Machine-learning estimates for real and hypothetical materials (not first-principles results):

With ML-HSE, we obtain for CaSO4 (No. 63) a predicted band-gap energy of 8.12 eV.
With ML-HSE, we obtain for Sn2Te2Se (No. 166) a predicted band-gap energy of 0.00 eV.
With ML-HSE, we obtain for In3O4F (Cc) a predicted band-gap energy of 2.50 eV.
With ML-HSE, we obtain for Cs2KYH6 (No. 225) a predicted band-gap energy of 3.93 eV.